In place of calculations or measurements, all entries below give a machine-learned model's estimate of what the named method would yield. Some random noise has been added.

Next is the nearest-neighbour pair of Pt occupying one In site and a single Ti atom replacing In in crystalline InGaZnO4, with Ga and Zn ordered in rows, where surrogate HSE06 puts the binding energy (drop in energy from two distant neutral defects to one neutral pair) at 0.21 eV.
Turning to a complex of one Sr atom in place of a host Si atom and the C interstitial at nearest-neighbour separation in SiGe (F-43m), the surrogate HSE06 binding energy (energy released when two neutral defects form a neutral pair) amounts to 1.00 eV.
With exchange and correlation described by surrogate r2SCAN, the minimum segregation energy (interface minus semiconductor interior, at the most favourable site) for Tl on Ge(110) with a single Au interstitial at the interface (remark: an idealized interface) is -2.6 eV.
Surrogate r2SCAN | Be on a host lattice site at the boundary between Si(001) and a film of ScRh (relaxed from COD 2310892) (remark: an idealized interface) | minimum segregation energy (interface minus semiconductor interior, at the most favourable site) | -1.7 eV
This section concerns one Ca atom in place of a host La atom paired with one Se atom in place of a host O atom at nearest-neighbour distance in hexagonal La2O3, whose neutral-pair binding energy (positive when the pair is more stable than its separate neutral parts) in surrogate HSE06 is 0.2 eV.
Modelling the Y-on-Ge substitution next to an interstitial Nb atom in SiGe, ordered as zinc blende (the real alloy is random) with surrogate HSE06, one finds that the neutral-pair binding energy is 1.8 eV.
In surrogate HSE06, the neutral complex binding energy associated with zinc-blende CdTe containing the P_Te substitutional defect and the Te vacancy as nearest neighbours is 1.4 eV.
If surrogate r2SCAN+rVV10 is used for an overlayer of Ru(0001) on HfO2(001) (baddeleyite structure) with 5.1e14 atoms/cm² of Zr at the buried interface (remark: this method failed a lab check: a work of adhesion's change between two substrates), the resulting relaxed work of adhesion is 2.6 J/m2.
The surrogate HSE06 number for the defect-pair binding energy (all species neutral, positive for attraction) of one Nb atom in place of a host Ga atom directly beside one C atom in place of a host Ga atom in zinc-blende GaAs is about 0.44 eV.
